# A fitted model's guesses for materials that may not exist (not calculations)

Task: estimate the ML-r2SCAN result for a (10-1)-oriented surface of Ra2Na2AsPO8 (P-1).
Answer: E − E_VBM of occupied surface states 0.24 eV